# Machine-learning estimates for real and hypothetical materials (not calculations)

When Ge₂Po₂Sr₅ (P3₁) is calculated with ML-r²SCAN, the ω_LO,max is 188 cm⁻¹.
When La2ZnFe12IrC4 (I4/mmm) is calculated with ML-r²SCAN, the reflectance at a wavelength of 550 nm is 51 %.